Q: What does ML-GGA-PBEsol give for monoclinic Pa3Mn2BeGe (Pm)?
A: The shear modulus G is 52 GPa.

Task: estimate the ML-r²SCAN result for tetragonal In3Sn13TePt (P42/mmc).
Answer: shear modulus G 13 GPa

Q: What does ML-r²SCAN give for tetragonal ScZr2Ga9 (P4/mmm)?
A: The shear modulus G is 37 GPa.

Task: estimate the ML-r²SCAN result for tetragonal Pr2CaPbO8 (I-4m2).
Answer: shear modulus G 44 GPa